formula; space group; functional; clamped-ion polarisability [Å³ per formula unit]
MgGa2S4; P2/c, monoclinic; ML-r²SCAN and r²SCAN+rVV10; 20